CaCdP2Sr in Cmc21 was studied in ML-r2SCANh (remark: without LO-TO splitting), where its maximum zone-center phonon frequency (no LO-TO splitting) equals 298 cm-1.
Within an ML model of the study of adsorption in HSE06 (starting from r2SCAN's structures), the (010) Ba3MoO6 surface in Cmc21 is found to have an E_ads(H) from HSE06 of -0.7 eV.
a-Te-As-Ga (45 at.% As and 9 at.% Ga, balance Te) was studied in ML-r2SCAN+D3 (remark: a learned potential made the glass), where its energy of formation per atom equals 0.0 eV atom⁻¹.
Within ML-HSE06, the (120) Ba2BiFeS5 surface in Pnma (from the bulk band edges) is found to have a VBM depth below vacuum of 5.5 eV.